# Neural-network predictions for materials that may not exist (not calculations)

[ML-HSEsol] Na5WSbS8 (No. 82): static k value = 8.3
[ML-r2SCAN+rVV10] (10-14)-oriented Cr2Ga7Ge surface (No. 166): vacuum work function = 4.28 eV
[ML-r2SCAN+rVV10] KNb6Se8 (No. 174) (remark: without LO-TO splitting): ω_max(Γ) = 293 cm⁻¹
[ML-r2SCAN+rVV10] C8H14N2O5 (No. 156) (remark: without LO-TO splitting): ω_max(Γ) = 3350 cm⁻¹
[ML-GGA-PBEsol] (102)-oriented CaWB2 surface (No. 62): vacuum work function = 2.97 eV
[ML-r2SCAN+rVV10 with HSE06 band edges] trigonal SiTe2 (0001) contact to cubic SrO (100) (remark: this method failed a lab check): Schottky barrier to the conduction band = 3.92 eV
[ML-r2SCAN meta-GGA] Sn (No. 141), dilute Fe solute: ΔH_sol (elemental solute reference) = 1.41 eV
[ML-r2SCAN+rVV10] Cs2ScInPBr13 (No. 3): predicted electronic band gap = 1.58 eV
[ML-HSE06 hybrid DFT] (110)-oriented Sr2FeTaO6 surface (No. 225), from the bulk band edges: E_vac − E_VBM = 7.38 eV
[ML-r2SCAN with HSE06 band edges] Si (100) covered by ZrRu (remark: this method failed a lab check): Schottky barrier to the conduction band = 0.31 eV
[ML-r2SCAN+rVV10 with HSE06 band edges] Mg (0001) on SnO2 (100) (rutile type): Schottky barrier to the conduction band = -0.72 eV
[ML-r2SCAN meta-GGA] Sr7Rh4O19 (No. 2), neutral O monovacancy (V_O), O-rich: formation energy = 0.25 eV
[an ML model of a dielectric-dependent hybrid with spin–orbit coupling] PbTiO3–La0.5Bi0.5Al0.25Sc0.75O3 heterointerface grown on KTaO3(001) (remark: this method failed a lab check): conduction band discontinuity ΔE_c (positive if higher in the second layer) = 1.15 eV
[an ML model of a dielectric-dependent hybrid with spin–orbit coupling] AgTa0.5Nb0.5O3–LaAlO3 heterointerface grown on SrTiO3(001) (remark: this method failed a lab check): conduction band discontinuity ΔE_c (positive if higher in the second layer) = 2.03 eV
[ML-r2SCAN+rVV10] Hf2Pa4Ti2Re2O25 (No. 2): modulus of elasticity in shear = 48.1 GPa
[ML-r2SCAN meta-GGA] ZrTiAl6 (P4/mmm): modulus of elasticity in shear = 93 GPa